Estimates for ideal, clean interfaces

{"compound": "Sc-terminated scandium diboride (0001) (aluminium diboride type)/AgMg(110) interface", "method": "ML-r2SCAN+rVV10", "remark": "this method has passed no lab check, and failed one on pairs that react", "interface separation energy [J/m²]": 2.29}
{"compound": "fcc silver(100) on top of monoclinic Pt3Si(11-1)", "method": "ML-r2SCAN+rVV10", "work of separation per unit area [J/m²]": 2.68}
{"compound": "cubic lanthanum monoselenide (100) on top of bcc vanadium(111)", "method": "ML-r2SCAN+rVV10", "work of separation per unit area [J/m²]": 2}
{"compound": "Na(110) on LiCl(001) (rock salt structure)", "method": "ML-r2SCAN+rVV10", "remark": "this method failed a lab check: a work of adhesion's change between two substrates", "interface separation energy [J/m²]": 0.25}
{"compound": "rhombohedral barium hexafluorostannate (10-10) on top of c-BN(110)", "method": "ML-r2SCAN+rVV10", "work of separation per unit area [J/m²]": 0.95}
{"compound": "hexagonal terbium(10-11) on top of δ-NbN(100)", "method": "ML-r2SCAN+rVV10", "work of separation per unit area [J/m²]": 2.72}
{"compound": "hexagonal pentatitanium trisilicide (0001) on top of trigonal Ge2As2Te5(0001)", "method": "ML-r2SCAN+rVV10", "remark": "this method failed a lab check: work of separation", "work of separation per unit area [J/m²]": 2.41}
{"compound": "F-43m ScNiBi(110) on F-43m ScPdSb(100)", "method": "ML-r2SCAN+rVV10", "work of separation per unit area [J/m²]": 1.68}
{"compound": "orthorhombic vanadium monoboride (010) on top of cubic niobium-tin(110)", "method": "ML-r2SCAN+rVV10", "work of separation per unit area [J/m²]": 5.22}
{"compound": "tetragonal zirconium monosulfide (001) on top of tetragonal hafnium oxide (101)", "method": "ML-r2SCAN+rVV10", "remark": "this method failed a lab check: work of separation", "work of separation per unit area [J/m²]": 0.85}
{"compound": "trigonal Ti6O(0001) on top of cubic FeNi3(111)", "method": "ML-r2SCAN+rVV10", "work of separation per unit area [J/m²]": 5.26}
{"compound": "hexagonal hafnium(0001) on top of defect chalcopyrite zinc indium selenide (100)", "method": "ML-r2SCAN+rVV10", "remark": "this method failed a lab check: work of separation", "work of separation per unit area [J/m²]": 2.15}
{"compound": "hexagonal molybdenum mononitride (10-10) on top of rhombohedral trinickel diselenide (11-20)", "method": "ML-r2SCAN+rVV10", "work of separation per unit area [J/m²]": 3.24}
{"compound": "oP10-CrB4(001) on top of zircon-type calcium chromate (101)", "method": "ML-r2SCAN+rVV10", "remark": "this method failed a lab check: work of separation", "work of separation per unit area [J/m²]": 1.31}
{"compound": "cubic Ir3Ge7(100) on top of PbFCl-type calcium hydride bromide (001)", "method": "ML-r2SCAN+rVV10", "remark": "this method failed a lab check: work of separation", "work of separation per unit area [J/m²]": 0.27}
{"compound": "tetragonal tantalum phosphide (001) on top of trigonal hafnium diselenide (0001)", "method": "ML-r2SCAN+rVV10", "remark": "this method failed a lab check: work of separation", "work of separation per unit area [J/m²]": 2.02}
{"compound": "fcc palladium(111) on top of tetragonal pentaniobium trisilicide (110)", "method": "ML-r2SCAN+rVV10", "work of separation per unit area [J/m²]": 4.64}
{"compound": "orthorhombic antimony selenide (100) on top of tetragonal InGaP2(100) [zincblende (110)]", "method": "ML-r2SCAN+rVV10", "work of separation per unit area [J/m²]": 0.39}
{"compound": "hexagonal Ru7B3(10-10) on top of hexagonal rhenium(10-10)", "method": "ML-r2SCAN+rVV10", "work of separation per unit area [J/m²]": 5.26}
{"compound": "cubic lanthanum monotelluride (100) on top of orthorhombic K2PtS2(001)", "method": "ML-r2SCAN+rVV10", "remark": "this method failed a lab check: work of separation", "work of separation per unit area [J/m²]": 0.26}
{"compound": "Fe(110) on Ta-ended Ta2AlC(0001) (211 MAX structure)", "method": "ML-r2SCAN+rVV10", "remark": "this method has passed no lab check, and failed one on pairs that react", "interface separation energy [J/m²]": 5.1}
{"compound": "Fm-3m Cu(100) on Cmcm TlI(001)", "method": "ML-r2SCAN+rVV10", "remark": "this method failed a lab check: work of separation", "work of separation per unit area [J/m²]": 0.91}
{"compound": "tetragonal HfSiS(001) on top of tetragonal Sm2O2Te(102)", "method": "ML-r2SCAN+rVV10", "remark": "this method failed a lab check: work of separation", "work of separation per unit area [J/m²]": 0.51}
{"compound": "tetragonal Ti5Se4(110) on top of cubic LuMg(111)", "method": "ML-r2SCAN+rVV10", "work of separation per unit area [J/m²]": 1.52}
{"compound": "rhombohedral Pt3Te4(0001) on top of cubic gallium arsenide (110)", "method": "ML-r2SCAN+rVV10", "remark": "this method failed a lab check: work of separation", "work of separation per unit area [J/m²]": 0.31}
{"compound": "tetragonal yttrium disilicide (001) on top of tetragonal titanium diantimonide (110)", "method": "ML-r2SCAN+rVV10", "work of separation per unit area [J/m²]": 1.86}
{"compound": "orthorhombic Ti6Ge5(011) on top of hcp thallium(0001)", "method": "ML-r2SCAN+rVV10", "work of separation per unit area [J/m²]": 1.65}
{"compound": "magnesium fluoride (110) (rutile type)/antimony(0001) interface", "method": "ML-r2SCAN+rVV10", "remark": "this method failed a lab check: a work of adhesion's change between two substrates", "interface separation energy [J/m²]": 0.25}
{"compound": "A15 trichromium silicide (110) on top of fcc gold(110)", "method": "ML-r2SCAN+rVV10", "work of separation per unit area [J/m²]": 3.82}
{"compound": "tetragonal digallium pentatelluride (100) on top of trigonal SrMg2Sb2(0001)", "method": "ML-r2SCAN+rVV10", "work of separation per unit area [J/m²]": 0.37}
{"compound": "antifluorite sodium oxide (110) on top of orthorhombic calcium titanate (001)", "method": "ML-r2SCAN+rVV10", "work of separation per unit area [J/m²]": 1.61}
{"compound": "trigonal IrGe4(10-11) on top of cubic scandium trialuminide (110)", "method": "ML-r2SCAN+rVV10", "work of separation per unit area [J/m²]": 2.31}